Machine-learning estimates, not calculations

hexagonal GeO2, Sn at a site normally held by Ge and an empty O lattice site on neighbouring sites by ML-estimated HSE06 (remark: shallow levels aren't counted) -> transition level for +2/0 relative to the VBM 2.28 eV
diamond, complex of substitutional Ag on the C sublattice and a Na_i interstitial by ML-estimated HSE06 (remark: shallow levels aren't counted) -> transition level above valence band (-1/-2) 3.54 eV
4H-SiC, Cl_C-Cl_C complex by surrogate HSE06 (remark: shallow levels aren't counted) -> ε(+2/+1) − E_V 2.24 eV
wurtzite AlN in P63mc, arsenic atom occupying a nitrogen site next to a strontium atom occupying an aluminum site by surrogate HSE06 (remark: shallow levels aren't counted) -> (+3/+2) level measured from the valence band maximum 0.97 eV